Compound & Space group & System & Theory & Remark & Result \\
\hline
La$_{3}$SiO$_{2}$N$_{3}$ & Fmm2 & (110) surface, from the bulk band edges & ML-hybrid DFT (HSE06) & - & ionization potential (IP) 3.56 eV \\
Ca$_{2}$GaRuSe$_{6}$ & P2$_{1}$/c & - & ML-DFT (r2SCAN) & - & effective mass of electrons 1.23 m0 \\
Ba$_{8}$Ir$_{3}$Sb$_{4}$O$_{24}$ & I4/mmm & - & ML-DFT (r2SCAN) & - & ΔH$_{f}$ -2.14 eV per atom \\
HoVO$_{4}$ & I4$_{1}$/a & - & ML-DFT (r2SCAN) & - & optical dielectric constant 4.69 \\
monolayer SnS on Ru(0001) & - & - & ML-r2SCAN+rVV10 with HSE06 band edges & this method failed a lab check & electron Schottky barrier 0.82 eV \\
Y$_{4}$FeGe & I422 & - & ML-DFT (r2SCAN) & - & electrical resistivity at 300 K 143 micro-ohm cm \\
45SnO$_{2}$·36TiO$_{2}$·10ZnO·9SiO$_{2}$ glass & - & - & ML-r2SCAN+rVV10 & a learned potential made the glass & formation energy E$_{f}$ -2.42 eV per atom \\
YScO$_{2}$Se & P2$_{1}$/m & zirconium dopant on a scandium site & ML-r2SCAN with HSE06 band edges & further charges may be stable & transition level ε(+1/0) measured from the VBM 2.93 eV \\